Estimated by a model fitted to DFT

trichromium silicide (110) on top of tin(101); ML-r2SCAN+rVV10; work of separation W_sep: 3.65 J/m^2
cobalt disilicide (111) on top of trivanadium silicide (111); ML-r2SCAN+rVV10; work of separation W_sep: 5.05 J/m^2